Estimates from a network trained on simulations

crystal	theory	remark	energy of formation ΔE<sub>f</sub> [eV per atom]
amorphous silicon yttrium oxynitride (Si<sub>0.88</sub>Y<sub>0.12</sub>O<sub>0.632</sub>N<sub>0.872</sub>)	ML-r²SCAN+rVV10	a learned potential made the glass	-1.90
amorphous aluminum hafnium oxynitride (Al<sub>0.66</sub>Hf<sub>0.34</sub>O<sub>1.215</sub>N<sub>0.304</sub>)	ML-r²SCAN+rVV10	a learned potential made the glass	-2.97
a-ZrTeO<sub>x</sub> (Zr:Te = 55:45)	ML-r²SCAN+rVV10	a learned potential made the glass	-2.49
amorphous titanium-iridium alloy (50 at.% Ti and 50 at.% Ir)	ML-r2SCAN	a learned potential made the glass	-0.79
amorphous Zr<sub>0.75</sub>W<sub>0.13</sub>Si<sub>0.12</sub> alloy	ML-r2SCAN	a learned potential made the glass	-0.08
a-Si<sub>0.54</sub>La<sub>0.46</sub>O<sub>1.77</sub>	ML-r²SCAN+rVV10	a learned potential made the glass	-3.40
a-Se<sub>0.58</sub>As<sub>0.26</sub>Te<sub>0.16</sub>	ML-r²SCAN+rVV10	a learned potential made the glass	0.02
amorphous Co<sub>0.63</sub>Si<sub>0.25</sub>Ta<sub>0.12</sub> alloy	ML-r2SCAN	a learned potential made the glass	-0.17
amorphous aluminum hafnium silicon oxynitride (Al<sub>0.55</sub>Hf<sub>0.34</sub>Si<sub>0.11</sub>O<sub>0.792</sub>N<sub>0.622</sub>)	ML-r²SCAN+rVV10	a learned potential made the glass	-2.46
a-SiH (atomic ratio Si:H = 66:34, ρ = 2.113 g/cm³)	ML-r²SCAN+rVV10	a learned potential made the glass	0.22
a-Al<sub>0.39</sub>Si<sub>0.3</sub>Ti<sub>0.2</sub>Y<sub>0.11</sub>O<sub>1.75</sub>	ML-r²SCAN+rVV10	a learned potential made the glass	-3.22
a-Sn<sub>0.6</sub>Zn<sub>0.34</sub>W<sub>0.06</sub>O<sub>1.72</sub>	ML-r²SCAN+rVV10	a learned potential made the glass	-1.74